| compound | symmetry | case | functional | remark | ionization potential [eV] |
|---|---|---|---|---|---|
| LaAlO3 | P-1 | (010) surface | ML-r2SCAN | - | 5.7 |
| Ba4Nb3Cu9NiO17 | P-4 | (111) face | ML-r2SCAN | - | 3.8 |
| NdGaO3 | R-3c | (10-14) surface | ML-r2SCAN+U | 4f levels left out | 6.7 |
| ThO3 | I222 | (110) face | ML-r2SCAN+U | - | 5.8 |
| Ni4TiGeO8 | F-43m | (100) face | ML-r2SCAN | - | 6.7 |
| As4O7 | P2_1/c | (101) face | ML-r2SCAN+rVV10 | - | 6.8 |
| K2Ga2As2O | C2/m | (100) face | ML-r2SCAN | - | 2.9 |
| chalcopyrite MgSnSb2 | - | (100) face | ML-r2SCAN+rVV10 | - | 4.8 |
| V9Fe4O26 | C2/c | (110) face | ML-r2SCAN+U+rVV10 | - | 6.2 |
| Cr2S2BrCl | Pmm2 | (122) face | ML-r2SCAN+rVV10 | - | 6.4 |
| Ba3Ga2Te6 | C2/c | (001) face | ML-r2SCAN+rVV10 | - | 4.8 |
| Y4InN5 | I4/m | (310) face | ML-r2SCAN | - | 3.6 |